ML-r2SCAN with hybrid band edges predicts that a-LuTaO4 on an AlGaAs2 substrate (remark: a learned potential made the glass; this method failed a lab check) has a conduction band offset (LuTaO4 relative to AlGaAs2) of 0.9 eV.
ML-r²SCAN predicts that Th9AlSb4Ru3Rh5 [P2/m] has an estimated band gap Eg of 0.0 eV.
ML-HSE06 with spin-orbit coupling predicts that MgP2 [C2/c] has an estimated band gap Eg of 1.6 eV.
ML-r2SCAN, quasi-harmonic to first order gives ScTi2Pt2O [Imm2] a r²SCAN orientation-averaged coefficient of linear thermal expansion at 300 K of 9 10⁻⁶/K.
ML-r2SCAN+rVV10 on a learned potential's paths predicts that Ca vacancy migration in As4CaSe5 [Immm] (ion charge: 2, path: the easiest) has an activation energy for migration of 1.0 eV.
ML-r2SCAN on a learned potential's paths predicts that Ir_i migration in InIrPdY [F-43m] (path: the easiest) has an activation energy for migration of 0.5 eV.
ML-r2SCAN with hybrid band edges gives amorphous In0.5Er0.5O1.29N0.14 on 4H-SiC (remark: a learned potential made the glass; this method failed a lab check; 4f levels left out) a conduction band offset (In0.5Er0.5O1.29N0.14 relative to 4H-SiC) of -1.5 eV.
ML-r²SCAN predicts that LiHfAl12Ge2 [P-1] has a bulk modulus of 83 GPa.
ML-HSE gives the O13P2Te4(110) surface [P2_1/c] (from the bulk band edges) an E_vac − E_VBM of 7.9 eV.
ML-r2SCAN+U gives Ca3F10Ni3O [P4/nmm] a formation energy from the elements of -3.2 eV/atom.
ML-r²SCAN gives the Hf3O8Zr(110) surface [P-1] a r2SCAN-calculated hydrogen adsorption energy ΔE_H of 1.1 eV.
ML-r2SCAN with HSE06 band edges predicts that the O self-interstitial (O_i) in O8SnZr3 [I-42m] (in the growth that favours it most) (remark: further charges may be stable) has a defect formation energy at mid-gap of 2.0 eV.